Machine-learning estimates, not calculations

Compound	Theory	Remark	W_sep [J/m²]
Co(0001) on top of RhSi(001)	ML-predicted r2SCAN+rVV10	this method has passed no lab check, and failed one on pairs that react	3.45
La(111) on top of ε-TaN-type TaN(11−20)	ML-predicted r2SCAN+rVV10	this method has passed no lab check, and failed one on pairs that react	2.84
monoclinic NdS2(010) deposited on cubic GaAs(100)	ML-predicted r2SCAN+rVV10	-	1.13
fcc Th(111) deposited on trigonal IrGe4(0001)	ML-predicted r2SCAN+rVV10	-	3.15
P212121 Rb2S5(001) on Fm-3m Li3Sb(100)	ML-predicted r2SCAN+rVV10	-	1.02
Re(0001) on top of Si-terminated La2SiO5(010)	ML-predicted r2SCAN+rVV10	this method failed a lab check: a work of adhesion's change between two substrates	1.08
P42/mnm CoGa3(001) on Pm-3m Cu3Au(100)	ML-predicted r2SCAN+rVV10	-	3.28
cubic YPt3(111) deposited on trigonal GeO2(10-10)	ML-predicted r2SCAN+rVV10	this method failed a lab check: work of separation	2.94